Rough figures, taken from calculations and perturbed at random

diamond-cubic C (space group Fd-3m, cubic), germanium hopping between interstitial positions, +2 charge state
functional: approximate HSE06
barrier to long-range migration in three dimensions: 5.18 eV

wurtzite GaN (space group P6<sub>3</sub>mc, hexagonal), Fe<sub>Ga</sub>–B<sub>Ga</sub> pair
functional: approximate HSE06
binding energy of the complex (Fermi energy at the conduction band edge, energy cost of separating the pair): -0.03 eV

α-Al2O3 (space group R-3c), C on Al's site next to N on O's site
functional: approximate HSE06
remark: C_Al–N_O(-4) has rearranged away from the named sites; C_Al–N_O(-4) may not be converged; the host may rearrange around C_Al–N_O(-4); the host may rearrange around C_Al(-3)
binding energy of the complex (C<sub>Al</sub>′′′ + N<sub>O</sub>′ -> (C<sub>Al</sub>–N<sub>O</sub>)′′′′, energy cost of separating the pair): -0.5 eV

monoclinic HfO2 (space group P21/c), N on O's site next to a vacancy of O
functional: approximate HSE06
remark: the host may rearrange around N_O–v_O(+7); N_O–v_O(+7) may not be converged; N_O–v_O(+6) may not be converged
(+7/+6) CTL above the VBM: 0.38 eV